Estimates, from a fitted model

compound | ML-estimated direct gap [eV]
RbNa2TlO3 | 2.51
CsInO2 | 3.79
CuSiAsSe | 1.73
Y4Ho2O9 | 5.88
Ag2Se4SiZn | 2.31
Zn0.32Cd0.68O | 2.21
orthorhombic Fe2ZnSiSe4 (Pmn2_1) | 1.55
KYbCdIn2Se6 | 1.39
GeI | 1.66
Si0.37Sn0.63S | 1.93
Ge0.97In0.03S | 1.55
ZnSc2O4 | 5.23
ZrPCl | 1.85
Dy4O6Zn7 | 2.76
ZnAl0.4Ga1.6O4 | 5.36
orthorhombic Rb2As3 (Fmmm) | 1.09